# Values estimated by a neural network for real and hypothetical materials (not calculations)

With ML-HSE06, we obtain for the (011) surface of Sb3As2PPt3S12 (space group Imma) (from the bulk band edges) an ionization energy of 5.7 eV.
With ML-HSE06, we obtain for the (101̄) face of ordered BaSnSe₀.₇₅S₂.₂₅ (space group No. 4) (from the bulk band edges) an ionization energy of 5.8 eV.
With ML-r2SCAN+rVV10, we obtain for the (010) face of CsBi₂F₇ (space group No. 2) (from the bulk band edges) an ionization energy of 7.2 eV.
With ML-r2SCAN, we obtain for the (001) surface of V(AsO4)F (space group P2/c) (from the bulk band edges) an ionization energy of 8.0 eV.
Calculations on the (011̄5) face of Ba₄PbZr₂PoO₁₂ (space group No. 146) (from the bulk band edges) with ML-r2SCAN+U yield an ionization energy of 5.3 eV.
Calculations on the (010) face of Ba₄AlNbO₈ (space group No. 65) (from the bulk band edges) with ML-HSE06 yield an ionization energy of 3.8 eV.
Calculations on the (130) face of Sr₂MnHfO₆ (space group No. 87) (from the bulk band edges) with ML-HSE06 yield an ionization energy of 6.9 eV.
With ML-r2SCAN+rVV10, we obtain for the (001) face of C₁₁H₁₂NO₅P (space group No. 4) (from the bulk band edges) an ionization energy of 6.1 eV.
With ML-HSE06, we obtain for the (0001) face of Rb₂Ga₂As₂O₇ (space group No. 164) (from the bulk band edges) an ionization energy of 5.4 eV.
With ML-HSE06, we obtain for the (011̄1) face of Ce₂N₂Se (space group No. 164) (from the bulk band edges) an ionization energy of 5.4 eV.
Calculations on the (0001) surface of Y3InRh4O12 (space group R3) (from the bulk band edges) with ML-r2SCAN yield an ionization energy of 4.6 eV.
With ML-r2SCAN, we obtain for the (01-15) surface of Na3Cr3TiS8 (space group R-3m) (from the bulk band edges) an ionization energy of 5.3 eV.
With ML-r2SCAN+U, we obtain for the (001) face of Sc₂ZnO₄ (space group No. 64) (from the bulk band edges) an ionization energy of 6.1 eV.
With ML-r2SCAN, we obtain for the (010) surface of BaZrO3 (space group C2221) (from the bulk band edges) an ionization energy of 4.7 eV.
With ML-r2SCAN+U, we obtain for the (0001) surface of SrCo2(PO4)2 (space group R-3) (from the bulk band edges) an ionization energy of 4.9 eV.
Calculations on the (121) face of ordered Al₀.₂₅Sc₀.₇₅N (space group No. 13) (from the bulk band edges) with ML-r2SCAN yield an ionization energy of 3.9 eV.
Calculations on the (101̄1) face of Ba₆ZnHf(BO₃)₆ (space group No. 148) (from the bulk band edges) with ML-r2SCAN yield an ionization energy of 5.9 eV.
With ML-r2SCAN, we obtain for the (100) face of Bi₄Sb₂O₉ (space group No. 39) (from the bulk band edges) an ionization energy of 5.2 eV.
Calculations on the (001) face of UMnTePbO₈ (space group No. 119) (from the bulk band edges) with ML-HSE06 yield an ionization energy of 7.1 eV.
With ML-HSE06, we obtain for the (011) face of Ba₃MoGeN₄ (space group No. 52) (from the bulk band edges) an ionization energy of 2.1 eV.
With ML-HSE06, we obtain for the (110) face of Y₂Sc₂C₃ (space group No. 199) (from the bulk band edges) an ionization energy of 3.3 eV.
Calculations on the (110) face of MgP₃O₇ (space group No. 62) (from the bulk band edges) with ML-r2SCAN+U yield an ionization energy of 7.2 eV.
With ML-HSE06, we obtain for the (111) face of Ag₄SiO₄ (silver orthosilicate) (space group No. 86) (from the bulk band edges) an ionization energy of 6.3 eV.
Calculations on the (100) face of CdB₃O₅(OH) (space group No. 33) (from the bulk band edges) with ML-r2SCAN yield an ionization energy of 7.8 eV.